Estimates for ideal, clean interfaces

trigonal HfSe2 (0001)/tetragonal PbTiO3 (100) was studied in ML-estimated r²SCAN+rVV10, where its W_sep equals 0.4 J m⁻².
rhombohedral Ni3S2 (01-12)/hexagonal Cr2AlC (10-10) was studied in ML-estimated r²SCAN+rVV10, where its W_sep equals 2.5 J m⁻².
Within ML-estimated r²SCAN+rVV10, bcc Cr (100)/cubic MnS (100) (remark: this method failed a lab check: work of separation) is found to have a W_sep of 1.6 J m⁻².
hexagonal Nb2GaC (0001)/scheelite CaWO4 (001) was studied in ML-estimated r²SCAN+rVV10 (remark: this method failed a lab check: work of separation), where its W_sep equals 2.2 J m⁻².
Na (110) on top of MgWO4 (−111) was studied in ML-estimated r²SCAN+rVV10 (remark: this method failed a lab check: a work of adhesion's change between two substrates), where its W_sep equals 0.8 J m⁻².
Within ML-estimated r²SCAN+rVV10, R3m NiS(02-21) on P-3m1 PdTe2(0001) is found to have a W_sep of 0.9 J m⁻².
P6/mmm SrPd5(0001) on P63/mmc Er(0001) was studied in ML-estimated r²SCAN+rVV10, where its W_sep equals 4.6 J m⁻².
Within ML-estimated r²SCAN+rVV10, hexagonal MoN (10-10)/tetragonal Zr3Te (110) is found to have a W_sep of 4.5 J m⁻².
hexagonal Ru2B3 (10-10)/tetragonal MgF2 (110) was studied in ML-estimated r²SCAN+rVV10 (remark: this method failed a lab check: work of separation), where its W_sep equals 0.8 J m⁻².
tetragonal Pd4S (001)/hexagonal Mg (10-10) was studied in ML-estimated r²SCAN+rVV10, where its W_sep equals 3.5 J m⁻².
Within ML-estimated r²SCAN+rVV10, Pm-3m YbHg(110) on R-3m Sb2Te2Se(0001) (remark: this method failed a lab check: work of separation) is found to have a W_sep of 1.1 J m⁻².
Within ML-estimated r²SCAN+rVV10, tetragonal Ti3Ge (101)/cubic BaMoO3 (111) is found to have a W_sep of 3.3 J m⁻².
Within ML-estimated r²SCAN+rVV10, Pd (111) on top of Ta2O5 (110) (remark: this method failed a lab check: a work of adhesion's change between two substrates) is found to have a W_sep of 1.3 J m⁻².
Within ML-estimated r²SCAN+rVV10, Pt (001) on top of Nb-terminated Nb2AlC (0001) (remark: this method has passed no lab check, and failed one on pairs that react) is found to have a W_sep of 6.7 J m⁻².
Within ML-estimated r²SCAN+rVV10, cubic TiN (100)/tetragonal Hf5Te4 (110) is found to have a W_sep of 1.1 J m⁻².
orthorhombic Hf3AlN (001)/fcc Cu (100) was studied in ML-estimated r²SCAN+rVV10, where its W_sep equals 3.3 J m⁻².
Within ML-estimated r²SCAN+rVV10, orthorhombic Y3Ge4 (001)/tetragonal FePt (100) is found to have a W_sep of 3.6 J m⁻².
Within ML-estimated r²SCAN+rVV10, Fd-3m C(111) on R-3m RbLuS2(10-14) is found to have a W_sep of 1.5 J m⁻².
P63/m Nb3S4(10-10) on F-43m BeS(100) was studied in ML-estimated r²SCAN+rVV10 (remark: this method failed a lab check: work of separation), where its W_sep equals 1.3 J m⁻².
Within ML-estimated r²SCAN+rVV10, Au (001) on top of Mg-terminated KMgF3 (001) (remark: this method failed a lab check: a work of adhesion's change between two substrates) is found to have a W_sep of 0.5 J m⁻².
P63/mmc NiAs(10-10) on Cmcm ScSi(010) was studied in ML-estimated r²SCAN+rVV10, where its W_sep equals 2.1 J m⁻².
Within ML-estimated r²SCAN+rVV10, cubic LaH2 (111)/orthorhombic PtSi (100) is found to have a W_sep of 2.7 J m⁻².
orthorhombic HfSi2 (021)/hexagonal Zr5Si3 (10-10) was studied in ML-estimated r²SCAN+rVV10, where its W_sep equals 3.4 J m⁻².
Pnma PtSi(100) on P63/mmc LiO(0001) was studied in ML-estimated r²SCAN+rVV10 (remark: this method failed a lab check: work of separation), where its W_sep equals 2 J m⁻².
monoclinic Pd7Se2 (001)/cubic ZrOS (110) was studied in ML-estimated r²SCAN+rVV10 (remark: this method failed a lab check: work of separation), where its W_sep equals 1.5 J m⁻².
Within ML-estimated r²SCAN+rVV10, tetragonal Ta4N5 (100)/cubic PbS (100) (remark: this method failed a lab check: work of separation) is found to have a W_sep of 1.8 J m⁻².
Within ML-estimated r²SCAN+rVV10, rhombohedral NiS (11-20)/hexagonal LaZn5 (0001) is found to have a W_sep of 2 J m⁻².
Fddd TiSi2(111) on P63/mmc MnAs(10-10) was studied in ML-estimated r²SCAN+rVV10, where its W_sep equals 1.9 J m⁻².
hexagonal Nb2AlC (0001)/hexagonal Be (10-11) was studied in ML-estimated r²SCAN+rVV10, where its W_sep equals 4.6 J m⁻².
Within ML-estimated r²SCAN+rVV10, Pm-3m FeNi3(100) on P-3m1 SrMg2N2(10-11) (remark: this method failed a lab check: work of separation) is found to have a W_sep of 1.2 J m⁻².
Within ML-estimated r²SCAN+rVV10, rhombohedral NiS (11-20)/orthorhombic Ru5Si3 (010) is found to have a W_sep of 2.8 J m⁻².
Within ML-estimated r²SCAN+rVV10, hexagonal ScTe (10-11)/bcc Li (110) is found to have a W_sep of 1.1 J m⁻².